Estimated by a model fitted to DFT

At the ML-HSE06 level, O on Si's site next to S on C's site in 4H-SiC in P63mc (remark: shallow levels aren't counted) shows a E(0/-1) − E_VBM of 2.76 eV. At the ML-estimated HSE06 level, the Cu_i defect immediately neighbouring the N_O substitutional defect in alpha-quartz SiO2 in P3221 (remark: shallow levels aren't counted) shows a transition level above valence band (+1/0) of 3.06 eV. At the ML-predicted HSE06 level, the Mo_S-V_Mo complex in bulk 2H-MoS2 (remark: shallow levels aren't counted) shows a (+1/0) level measured from the valence band maximum of 0.08 eV. At the surrogate HSE06 level, C on N's site next to Nb on B's site in h-BN in P63/mmc (remark: shallow levels aren't counted) shows a 0/-1 charge-state transition energy above the VBM of 4.14 eV.